{"formula": "Li6Zn2CdGe3S12", "sg": "Pna21", "xc": "ML-HSE06", "estimated Eg [eV]": 3.79}
{"formula": "SiCCo4Br", "sg": "Pbca", "xc": "ML-HSEsol", "estimated Eg [eV]": 0.11}
{"formula": "Cu2TaO3", "sg": "P2", "xc": "ML-HSE06", "estimated Eg [eV]": 0.00}
{"formula": "SnInAsSe", "sg": "R3m", "xc": "ML-HSE06", "estimated Eg [eV]": 0.56}
{"formula": "NbCu3Te2S2", "sg": "Cmm2", "xc": "ML-HSEsol", "estimated Eg [eV]": 1.72}
{"formula": "SnSrAs2", "sg": "I-42d", "xc": "ML-HSE06+D3", "estimated Eg [eV]": 0.91}
{"formula": "KBa6Co3Rh2O14", "sg": "R-3c", "xc": "ML-HSE06", "estimated Eg [eV]": 2.00}
{"formula": "TaCsTe3", "sg": "P6_3/mmc", "xc": "ML-HSEsol", "estimated Eg [eV]": 0.00}
{"formula": "Na3Ce3Ga4SnS10", "sg": "P1", "xc": "ML-HSE06 with spin-orbit coupling", "estimated Eg [eV]": 2.28}
{"formula": "LiNaSiB3", "sg": "P-3m1", "xc": "ML-HSE06", "estimated Eg [eV]": 2.09}
{"formula": "LaSeI", "sg": "Pmmn", "xc": "ML-HSE06", "estimated Eg [eV]": 3.45}
{"formula": "Zn4SeS3", "sg": "Pmm2", "xc": "ML-HSE06", "estimated Eg [eV]": 2.96}
{"formula": "AlRaH5", "sg": "Pna2_1", "xc": "ML-HSE06", "estimated Eg [eV]": 3.83}
{"formula": "Be5Te4S", "sg": "I-4m2", "xc": "ML-HSE06", "estimated Eg [eV]": 2.53}
{"formula": "Na8GeP4", "sg": "Fd-3m", "xc": "ML-HSE06 with spin-orbit coupling", "estimated Eg [eV]": 1.09}
{"formula": "CrNaF4", "sg": "Cmmm", "xc": "ML-HSE06", "estimated Eg [eV]": 5.20}
{"formula": "Al4ThC4", "sg": "P-3m1", "xc": "ML-HSEsol", "estimated Eg [eV]": 0.32}
{"formula": "C20H14F2O3", "sg": "P-1", "xc": "ML-HSE06", "estimated Eg [eV]": 3.44}
{"formula": "La10Ag2Sn4Ge14Ir7Au7", "sg": "Pmc21", "xc": "ML-HSE06", "estimated Eg [eV]": 0.00}
{"formula": "CrBF6", "sg": "P-1", "xc": "ML-HSE06", "estimated Eg [eV]": 5.19}
{"formula": "Tl9As9Os4Se11", "sg": "P-3", "xc": "ML-HSE06", "estimated Eg [eV]": 0.74}
{"formula": "Mn3W", "sg": "Pmmn", "xc": "ML-HSE06", "estimated Eg [eV]": 0.00}
{"formula": "BaSr2GaO4F", "sg": "P-1", "xc": "ML-GW (G0W0 from r²SCAN)", "estimated Eg [eV]": 6.48}
{"formula": "SnMnLi2Br6", "sg": "R3", "xc": "ML-HSE06", "estimated Eg [eV]": 3.69}